Estimates for ideal, clean interfaces

estimated r2SCAN+rVV10 gives P63/mcm Ta5N6(0001) on P-3m1 Ta2C(10-10) a work of separation of 4.54 J/m². estimated r2SCAN+rVV10 gives Y(0001) on HfO2(001) (tetragonal zirconia structure) (remark: this method failed a lab check: a work of adhesion's change between two substrates) a work of separation of 2.2 J/m². estimated r2SCAN+rVV10 gives hexagonal NdGa<sub>2</sub> (0001)/hexagonal titanium diboride (10-12) a work of separation of 3.26 J/m². estimated r2SCAN+rVV10 gives C2/m NbAs2(20-1) on P4/mmm PdHg(110) a work of separation of 1.8 J/m². estimated r2SCAN+rVV10 predicts that Cmcm HfSi2(001) on P4/nmm NaMgAs(001) (remark: this method failed a lab check: work of separation) has a work of separation of 0.51 J/m². estimated r2SCAN+rVV10 gives tetragonal dititanium nitride (210)/trigonal MgO<sub>2</sub>H<sub>2</sub> (0001) (remark: this method failed a lab check: work of separation) a work of separation of 0.88 J/m². estimated r2SCAN+rVV10 predicts that cubic Pd<sub>13</sub>Te<sub>3</sub> (100)/tetragonal Ca<sub>4</sub>Sb<sub>2</sub>O (001) (remark: this method failed a lab check: work of separation) has a work of separation of 1.87 J/m². estimated r2SCAN+rVV10 predicts that bct protactinium (110)/β-Co (100) has a work of separation of 5.26 J/m². estimated r2SCAN+rVV10 gives hafnium oxide (011) (Pbca)/orthorhombic strontium zinc oxide (001) a work of separation of 2.2 J/m². estimated r2SCAN+rVV10 predicts that hexagonal Zr<sub>5</sub>Al<sub>3</sub>C (10-10)/body-centered cubic sodium (100) has a work of separation of 1.18 J/m². estimated r2SCAN+rVV10 predicts that Imma BaAg2(112) on Fm-3m LaSe(100) has a work of separation of 1 J/m². estimated r2SCAN+rVV10 predicts that I4/mcm Ta5Si3(101) on Pm-3m TbMg(110) has a work of separation of 2.67 J/m². estimated r2SCAN+rVV10 gives cubic rubidium oxide (111)/tetragonal PZT 50/50 (110) [perovskite (100)] a work of separation of 1.27 J/m². estimated r2SCAN+rVV10 predicts that Fd-3m Bi2Ru2O7(110) on Fm-3m ScB12(110) has a work of separation of 3.56 J/m². estimated r2SCAN+rVV10 predicts that hexagonal strontium (10-10)/AlB2-type ThNi<sub>2</sub> (10-10) has a work of separation of 2.65 J/m². estimated r2SCAN+rVV10 gives MAX-phase Zr<sub>2</sub>InN (0001)/fcc copper (111) a work of separation of 4 J/m². estimated r2SCAN+rVV10 gives hexagonal SrAg<sub>5</sub> (0001)/cubic magnesium aluminate (111) (remark: this method failed a lab check: work of separation) a work of separation of 2.29 J/m². estimated r2SCAN+rVV10 gives tetragonal Ta<sub>4</sub>N<sub>5</sub> (100)/orthorhombic scandium monogermanide (111) a work of separation of 2.16 J/m². estimated r2SCAN+rVV10 predicts that Cmcm Pd3S(001) on Pm-3m CsBr(110) (remark: this method failed a lab check: work of separation) has a work of separation of 0.56 J/m². estimated r2SCAN+rVV10 predicts that tetragonal zirconium trialuminide (101)/tetragonal Ti<sub>5</sub>Se<sub>4</sub> (100) has a work of separation of 1.28 J/m². estimated r2SCAN+rVV10 predicts that cubic LaRh<sub>2</sub> (110)/post-perovskite CaPtO<sub>3</sub> (110) (remark: this method failed a lab check: work of separation) has a work of separation of 4.33 J/m². estimated r2SCAN+rVV10 gives tetragonal strontium hydride chloride (001)/cubic rubidium selenide (111) a work of separation of 0.14 J/m². estimated r2SCAN+rVV10 gives P4/mmm CuAu(110) on R-3m CaCN2(01-12) (remark: this method failed a lab check: work of separation) a work of separation of 0.77 J/m². estimated r2SCAN+rVV10 predicts that tetragonal CuBSe<sub>2</sub> (110)/orthorhombic LiC (112) has a work of separation of 0.75 J/m². estimated r2SCAN+rVV10 predicts that I41/a BaMoO4(001) on Fd-3m MgAl2O4(100) has a work of separation of 1.96 J/m². estimated r2SCAN+rVV10 gives tetragonal strontium peroxide (001)/cubic lead titanate (100) a work of separation of 0.66 J/m². estimated r2SCAN+rVV10 predicts that Pnma TiSi(001) on C2/m Lu2Si2O7(010) (remark: this method failed a lab check: work of separation) has a work of separation of 1.44 J/m². estimated r2SCAN+rVV10 predicts that Fe2P-type palladium silicide (10-10)/WC-type zirconium monotelluride (10-11) has a work of separation of 2.68 J/m². estimated r2SCAN+rVV10 predicts that P63/mmc NiSb(10-10) on P63/mmc Ti3AlC2(0001) has a work of separation of 3 J/m². estimated r2SCAN+rVV10 predicts that Cmcm TiSi2(001) on F-43m GaAs(110) (remark: this method failed a lab check: work of separation) has a work of separation of 1.09 J/m². estimated r2SCAN+rVV10 gives tetragonal NaMgAs (001)/monoclinic strontium dialuminate (001) a work of separation of 0.63 J/m². estimated r2SCAN+rVV10 gives orthorhombic yttrium fluoride (010)/cubic barium zirconate (100) a work of separation of 0.65 J/m².